Values estimated by a neural network for possibly hypothetical materials:

crystal & space group & method & room-temperature resistivity [uOhm cm] \\
\hline
Ca$_2$Fe$_5$B$_4$ & No. 69 & ML-r²SCAN & 59 \\
LiRu$_2$Si$_2$ & No. 127 & ML-r²SCAN & 32.3 \\
Sm$_2$VGe$_6$ & No. 12 & ML-r²SCAN & 73 \\
LaAu$_6$Si$_2$ & No. 123 & ML-r²SCAN & 24.4 \\
Fe$_5$In & No. 164 & ML-GGA-PBEsol & 16.9 \\
Pd$_3$Pt & No. 221 & ML-r²SCAN & 9.5 \\
ordered Ti$_{0.5}$Hf$_{0.5}$B & No. 38 & ML-r²SCAN & 17.8 \\
Ba2CrN3 & Cmce & ML-r²SCAN & 94 \\
Sr2Ca4Co3Cu3Sb6 & R3m & ML-PBEsol + SOC & 65 \\
PrMgPd₃ & Cmcm & ML-r²SCAN & 14.8 \\
SrYPt4Si4 & P4mm & ML-PBEsol + SOC & 31.2 \\
LiBaCu & No. 129 & ML-r²SCAN & 41.4 \\
LiPtAl$_2$ & No. 225 & ML-r²SCAN & 6.2 \\
In4PdAu2 & R-3m & ML-r²SCAN & 10.9 \\
Ir$_2$TaHf & No. 123 & ML-PBEsol + SOC & 18.0 \\
ErNiP & P63/mmc & ML-r²SCAN & 27.9 \\
ZnGa$_2$Al & No. 123 & ML-PBEsol + SOC & 5.7 \\
GdSnGe$_2$ & No. 151 & ML-r²SCAN & 66 \\
TiFeIrIn & No. 216 & ML-r²SCAN & 48 \\
W4Ni3 & I4/mmm & ML-GGA-PBEsol & 19.4 \\
NiZnGe & No. 216 & ML-r²SCAN & 8.5 \\
CsCl-type Mg$_{0.5}$Hg$_{0.5}$ & - & ML-r²SCAN & 6.7 \\
Zr$_5$Hg$_3$ & No. 140 & ML-r²SCAN & 101 \\
Th$_4$SnAs$_3$ & No. 65 & ML-r²SCAN & 24.0 \\